Properties predicted by machine learning for known or invented materials (not simulated directly).

* KRbTaNbO6 (P-1): ML-r2SCAN meta-GGA high-frequency dielectric constant ε∞ 4.03
* Ra4Te3S (P2/c): ML-r²SCAN and r²SCAN+rVV10 high-frequency dielectric constant ε∞ 4.95
* BaCa3Cu8Se8 (P2_1/c): ML-HSE06 hybrid DFT high-frequency dielectric constant ε∞ 7.41
* Mn2TiO6 (C2/m): ML-HSE06 hybrid DFT high-frequency dielectric constant ε∞ 6.61
* Al2Zn3Cd6S11 (P2_1/c): ML-r²SCAN and r²SCAN+rVV10 high-frequency dielectric constant ε∞ 5.63
* Li3Y4Fe2Mo2O17 (C2): ML-HSE06 hybrid DFT high-frequency dielectric constant ε∞ 5.13
* SrMgNb4S12 (P1): ML-HSE06 hybrid DFT high-frequency dielectric constant ε∞ 7.36
* Ba3GeSe4 (C2): ML-r2SCAN meta-GGA electronic contribution to the dielectric constant from r2SCAN 5.72
* KAc2AsTe2 (P-3m1): ML-r2SCAN meta-GGA electronic contribution to the dielectric constant from r2SCAN 7.03
* Eu(PuO3)2·H2O (P2_1/c): ML-r²SCAN0 high-frequency dielectric constant ε∞ 4.51
* Cd2BeO3 (Pmc21): ML-r²SCANh high-frequency dielectric constant ε∞ 4.24
* Y8Sc7CrO24 (P-1): ML-HSE06 hybrid DFT high-frequency dielectric constant ε∞ 4.04
* Fr2CaBr4 (I4/mmm): ML-HSE06 hybrid DFT high-frequency dielectric constant ε∞ 2.81
* C22H24N4O8 (P-1): ML-HSE06 hybrid DFT high-frequency dielectric constant ε∞ 2.89
* NaGeTaO5 (C2/c): ML-HSE06 hybrid DFT high-frequency dielectric constant ε∞ 3.45
* SrMg2O3 (Cmcm): ML-r2SCAN meta-GGA electronic contribution to the dielectric constant from r2SCAN 3.17
* Tl3ScSn4O14 (R-3m): ML-HSE06 hybrid DFT high-frequency dielectric constant ε∞ 4.62
* LiWP2O7 (P2_1): ML-PBEsol+U high-frequency dielectric constant ε∞ 2.91
* MnTaO3F (P-1): ML-HSE06 hybrid DFT high-frequency dielectric constant ε∞ 3.57
* Rb3LaSc2Se6 (C2/m): ML-r²SCAN+rVV10 and PBEsol+U high-frequency dielectric constant ε∞ 5.90
* SrCaAl4O8 (Fmm2): ML-HSE06 hybrid DFT high-frequency dielectric constant ε∞ 2.73
* CrAsF6 (R-3): ML-r2SCAN meta-GGA high-frequency dielectric constant ε∞ 2.73
* Ag2HgSiTe2S2 (C2): ML-r²SCAN and r²SCAN+rVV10 high-frequency dielectric constant ε∞ 8.9
* Na2SnPbI3Br3 (P2_1/m): ML-r2SCAN meta-GGA high-frequency dielectric constant ε∞ 4.34